Approximate values: calculated results with some random noise added.

Entry for the boron impurity occupying silicon site 4 in plane 4, surrounded by 4 Si, at an amorphous Ti0.50Si0.50 contact on silicon (sample 14): approximate r²SCAN (VASP, relaxed) segregation energy E_seg from the bulk = about -0.54 eV.
Within the approximate r²SCAN (VASP, relaxed, spin orbit: False) approximation, the segregation energy E_seg from the bulk for boron replacing silicon at site 4 (surrounded by 1 Hf and 4 Si) in atomic plane 2 of sample 1 of an amorphous Hf0.50Si0.50 contact on silicon takes the value -0.49 eV.
Turning to P substituting for Si in plane 5 (site 8, 4 Si neighbors) at the a-Ti0.50Si0.50/Si interface, wide sample 1, the approximate HSE06 (VASP, unrelaxed) segregation energy E_seg from the bulk amounts to -0.37 eV.
Approximate HSE06 + SOC puts the segregation energy E_seg from the bulk for indium replacing silicon at site 1 (surrounded by 3 Ti and 3 Si) in atomic plane 1 of sample 11 of an amorphous Ti0.50Si0.50 contact on silicon at -1.34 eV.
For the aluminum impurity occupying silicon site 1 in plane 4, surrounded by 4 Si, at an amorphous Mo0.33Si0.67 contact on silicon (sample 1), the segregation energy E_seg from the bulk expected from approximate r²SCAN (VASP, relaxed) is about -0.15 eV.
At the approximate HSE06 + SOC level, the segregation energy E_seg from the bulk for Se for Ge in plane 2 (site 3, with 1 Ti and 4 Ge as neighbours) at a contact of amorphous Ti0.50Ge0.50 on Ge, sample 1 is -2.1 eV.
The approximate HSE06 + SOC data give the segregation energy E_seg from the bulk for In for Si in plane 2 (site 4, with 4 Si as neighbours) at a contact of amorphous Mo0.33Si0.67 on Si, sample 2 as about -1.28 eV.
Approximate r²SCAN (VASP, unrelaxed, spin orbit: False) puts the segregation energy E_seg from the bulk for Si-site In at the junction of amorphous Ti0.50Si0.50 with Si (wide sample no. 1, plane 1, site no. 1, local environment: 2 Ti, 3 Si) at about -0.66 eV.
Next is Sn for Si in plane 3 (site 1, with 4 Si as neighbours) at a contact of amorphous Mo0.33Si0.67 on Si, sample 2, where approximate r²SCAN (Ansatz, on VASP's structure, spin orbit: False) puts the segregation energy E_seg from the bulk at about 0.2 eV.
For S in a void on the film side of the a-Ti0.62(Si,Ge)0.38/Si0.5Ge0.5 interface (sample 3, site 3, coordinated by 4 Ti, 2 Ge and 1 Si), the approximate r²SCAN (VASP, relaxed) segregation energy E_seg from the bulk is -1.72 eV.
In this work, the segregation energy E_seg from the bulk for Al for Ge in plane 3 (site 4, with 3 Ge and 1 Si as neighbours) at a contact of amorphous Ti0.62(Si,Ge)0.38 on Si0.5Ge0.5, sample 2 at the approximate r²SCAN (Ansatz, on VASP's structure) level is about -0.6 eV.
In the case of Se for Si in plane 1 (site 1, with 4 Si as neighbours) at a contact of amorphous Ti0.50Si0.50 on Si, sample 20, the segregation energy E_seg from the bulk from approximate HSE06 + SOC is about -1.0 eV.
